Surrogate-model predictions for known or invented materials (not calculations)

Compound & Space group & Case & Functional & Remark & Result \\
\hline
a-HfSiO4–AgIr interface, with 4.5 interfacial O atoms per nm² & - & - & ML-r2SCAN & a learned potential made the glass & unrelaxed W_ad 1.49 J/m2 \\
In0.6875Al0.3125P/GaAs0.75Sb0.25 on InP(001) & - & - & ML-HSE06 + spin-orbit coupling & this method failed a lab check & VBO (In0.6875Al0.3125P relative to GaAs0.75Sb0.25) -0.80 eV \\
tetragonal Mg2SrIn2O6(101) surface & I4/mmm, #139 & from the bulk band edges & ML-HSE06 & - & valence band maximum below the vacuum level 5.80 eV \\
cubic Be7ZnH2 & Fm-3m, #225 & - & ML-r2SCAN & - & bulk elastic modulus 108 GPa \\